Estimates for ideal, clean interfaces

When hexagonal Ru(0001) deposited on tetragonal NdOCl(001) is calculated with ML-estimated r2SCAN+rVV10 (remark: this method failed a lab check: work of separation), the work of separation is 0.65 J/m².

When Pb(001) on top of fluorite-structured ThO₂(110) is calculated with ML-estimated r2SCAN+rVV10 (remark: this method failed a lab check: a work of adhesion's change between two substrates), the work of separation is 0.56 J/m².

When orthorhombic ZrGe(001) deposited on orthorhombic Mo₂C(101) is calculated with ML-estimated r2SCAN+rVV10, the work of separation is 3.69 J/m².

When cubic TmIn₃(111) deposited on orthorhombic Nb₅B₆(010) is calculated with ML-estimated r2SCAN+rVV10, the work of separation is 3.23 J/m².

We ran ML-estimated r2SCAN+rVV10 on cubic Ag(110) deposited on trigonal AgScSe₂(101̄0) (remark: this method failed a lab check: work of separation) and found that its work of separation is 1.01 J/m².

We ran ML-estimated r2SCAN+rVV10 on tetragonal TaTe₄(100) deposited on cubic Ca₃SnO(110) (remark: this method failed a lab check: work of separation) and found that its work of separation is 1.1 J/m².

We ran ML-estimated r2SCAN+rVV10 on monoclinic MoTe₂(001) deposited on trigonal PtS₂(0001) (remark: this method failed a lab check: work of separation) and found that its work of separation is 0.32 J/m².

We ran ML-estimated r2SCAN+rVV10 on cubic LaZn(100) deposited on TiSi₂(010) [Cmcm] and found that its work of separation is 2.93 J/m².

We ran ML-estimated r2SCAN+rVV10 on cubic Si(100) deposited on cubic Ca₄Al₆O₁₃(100) and found that its work of separation is 1.11 J/m².

When I4/mmm NbGa3(001) on Fd-3m C(100) is calculated with ML-estimated r2SCAN+rVV10 (remark: this method failed a lab check: work of separation), the work of separation is 4.91 J/m².

When rhombohedral Ba₃Nb₂O₈(011̄2) deposited on cubic BaSnO₃(100) is calculated with ML-estimated r2SCAN+rVV10, the work of separation is 1.33 J/m².

We ran ML-estimated r2SCAN+rVV10 on R-3c CaCO3(10-14) on Fm-3m Mg2Sn(111) and found that its work of separation is 0.93 J/m².